Surrogate-model predictions for real and hypothetical materials (not calculations)

| Compound | Space group | Method | Conduction-band effective mass [mₑ] |
|---|---|---|---|
| Rb2CuCl3 | Pnma | ML-r²SCAN+rVV10 | 0.42 |
| Li2KIF6 | C2 | ML-r2SCAN | 2.74 |
| monoclinic CsAgY2O4 | C2/m, monoclinic | ML-r²SCAN+rVV10 | 0.97 |
| monoclinic Sr2Ge3O8 | C2/m, monoclinic | ML-r²SCAN, without spin-orbit coupling, over all directions | 0.38 |
| hexagonal GaHfMo3O8 | P6_3mc, hexagonal | ML-r²SCAN+U+rVV10 | 2.28 |
| Mg3CdTe4 | P-43m | ML-r2SCAN | 0.194 |
| Ca2CrCoSn2F12 | C2/c | ML-r²SCAN+U+rVV10 | 11.1 |
| Tb2Hf2O5S2 | I4/mmm | ML-r2SCAN | 0.66 |
| triclinic Rb2CeCuCl8 | P-1, triclinic | ML-r²SCAN+rVV10 | 24.9 |
| monoclinic Sr2Y(PO4)(P2O7) | P2_1/c, monoclinic | ML-r²SCAN+U | 0.54 |
| LiYZnP2 | P3m1 | ML-r2SCAN | 0.41 |
| monoclinic Ta7Zn2CuO19 | C2/c, monoclinic | ML-r²SCAN+U | 2.06 |
| Ag3Sb3O6(PO4)2 | P21/c | ML-r2SCAN | 0.41 |
| monoclinic Li3ZnCdGeSbS8 | P2_1/c, monoclinic | ML-r²SCAN, without spin-orbit coupling, over all directions | 1.30 |
| MgSbO2Cl | P21/m | ML-r²SCAN+rVV10 | 0.84 |
| triclinic Ga5Cu5Se5S3O2 | P1, triclinic | ML-r²SCAN+rVV10 | 0.160 |
| high-pressure orthorhombic FeP4 | - | ML-r2SCAN | 1.04 |
| monoclinic Li3Cr2NpS6 | C2/m, monoclinic | ML-r2SCAN | 1.45 |
| tetragonal DyCrCl6 | P4_2/nmc, tetragonal | ML-r²SCAN+U+rVV10 | 3.7 |
| trigonal MnTcBr6 | P-31m, trigonal | ML-r²SCAN+rVV10 | 5.2 |
| monoclinic K2PuBr4I2 | C2/m, monoclinic | ML-r²SCAN+rVV10 | 15.2 |
| orthorhombic Tm5BeAlO10 | Pnma, orthorhombic | ML-r2SCAN | 0.55 |
| monoclinic Cs7LiCdAu2I4Br4 | P2_1/m, monoclinic | ML-r²SCAN+rVV10 | 0.91 |
| trigonal Rb6SSe2 | P-3m1, trigonal | ML-r²SCAN+rVV10 | 0.34 |